Formula, Symmetry, System, Functional, Remark, Result
Si9H14O6, "P21, monoclinic", -, ML-HSE, -, estimated VBM–CBM gap 4.79 eV
amorphous Hf81Na12P7 oxynitride with 50% N, -, -, ML-r2SCAN+rVV10, a learned potential made the glass, material density 8.90 g/cc
FeAl2Ge, "Pna21, orthorhombic", -, ML-r²SCAN, -, electron-phonon resistivity at 300 K 90 micro-ohm cm
Cu4AgZn2, Immm, (001) surface, ML-r²SCAN, -, γ_surf 1.24 J/m²
Y5Ge3Te, "P63/mcm, hexagonal", (11-22) surface plane, ML-r²SCAN, -, electron work function 3.31 eV
HoNi2Pb, "Fm-3m, cubic", (331) surface plane, ML-r²SCAN, -, electron work function 3.56 eV
NdAl3N4, "Pmn21, orthorhombic", nitrogen antisite on the neodymium site (N_Nd), ML-HSE, further charges may be stable; 4f levels left out, (0/−1) acceptor level above the valence band 1.99 eV
"β-(AlxGa1−x)2O3 (x = 0.25)/β-(AlxIn1−x)2O3 (x = 0.75), strained to β-Al0.25In0.25Ga1.5O3 (001)", -, -, an ML model of a dielectric-dependent hybrid + SOC, this method failed a lab check, Ec(β-Al1.5In0.5O3) - Ec(β-Al0.5Ga1.5O3) 0.48 eV
CrGa2NiPtO8, "Fm-3m, cubic", -, ML-HSE, -, estimated VBM–CBM gap 0.56 eV
"SrZrxTi1−xO3 (x = 0.5)/NaSbO3, strained to NaSbO3 (001)", -, -, an ML model of a dielectric-dependent hybrid + SOC, this method failed a lab check, Ec(NaSbO3) - Ec(SrZr0.5Ti0.5O3) -1.75 eV
SrCu2S2, "P-3m1, trigonal", "(0001) surface plane, from the bulk band edges", ML-HSE, -, E_vac − E_VBM 5.24 eV
LiRaCuF6, "P312, trigonal", -, ML-r²SCAN, -, electron band mass 33 m₀
CeCo3B2, "P6/mmm, hexagonal", (10-11) surface plane, ML-r²SCAN, -, r²SCAN ΔE_ads(F) -2.16 eV
CaHfS3, "P63cm, hexagonal", -, ML-HSE, -, estimated VBM–CBM gap 1.89 eV
CaY2Se4, "Imma, orthorhombic", (031) surface plane, an ML model of the study of adsorption in HSE06 (starting from r2SCAN+rVV10's structures), -, CO adsorption energy (HSE06) -0.48 eV
Ba16Al16Te5Se35, Aea2, N on Se's site, ML-r2SCAN+rVV10 with HSE06 band edges, further charges may be stable, (0/−1) acceptor level above the valence band 0.64 eV
MgHgSe2, P-4m2, "Sn on Se's site, in the growth that favours it most", ML-r2SCAN+rVV10 with HSE06 band edges, further charges may be stable, midgap formation energy 2.54 eV
NaTb2Cl6, "Pba2, orthorhombic", -, ML-r²SCAN, 4f levels left out, estimated VBM–CBM gap 0.49 eV
(H3O)C2O2Cl3·5H2O, "P-1, triclinic", -, ML-r2SCAN+rVV10, -, estimated VBM–CBM gap 4.73 eV
film of Mo3V on a-ZrO2, -, -, ML-r²SCAN, a learned potential made the glass, unrelaxed work of separation 3.04 J/m²
Cs2InH4F10, "P21/c, monoclinic", -, ML-r2SCAN+U and HSE06, -, static dielectric constant κ 6.04
Na2Zr3Zn4O11, "R3c, rhombohedral", absolute temperature 300 K, ML-r2SCAN+U, -, lattice thermal conductivity κ_pure of isotopically pure material 3.11 W m⁻¹ K⁻¹
monolayer WSi2N4 on Zr(10-10), -, -, ML-r2SCAN+rVV10, -, unrelaxed work of separation W_sep 0.65 J/m²
Sr4Mg6In5Bi3S22, P42/m, -, ML-HSE, -, ε∞ 5.73